Approximate values from a learned model for known or invented materials:

[an ML model of a dielectric-dependent hybrid + SOC] LaIn0.5Sc0.5O3–YIn0.5Ga0.5O3 heterointerface, pseudomorphic on LaSc0.5In0.5O3(001) (remark: this method failed a lab check): conduction band step from LaSc0.5In0.5O3 to YGa0.5In0.5O3 = -1.5 eV